# ML estimates

formula	theory	remark	formation energy [eV atom⁻¹]
melt-quenched amorphous Al–Si–Y–O (31.5 at.% Al, 5.8 at.% Si, 1.6 at.% Y and 61.2 at.% O)	ML-DFT (r2SCAN)	a learned potential made the glass	-3.12